* La3TmCu8Pd4 (Cm): ML-DFT-r2SCAN reflectance (633 nm) 54 %
* rhombohedral Ga5Cr3Nb14Ti6 (R-3m): ML-DFT-r2SCAN reflectance (633 nm) 60 %